ML-r2SCAN meta-GGA predicts that crystalline Mo₃WC₄ deposited on a-Al₂O₃, with 7 O/nm² at the interface (remark: a learned potential made the glass; this method failed a lab check) has a Φm,eff of 4.93 eV. ML-r2SCAN meta-GGA predicts that PtNi₃ deposited on a-Al₂O₃ (remark: a learned potential made the glass; this method failed a lab check) has a Φm,eff of 4.70 eV.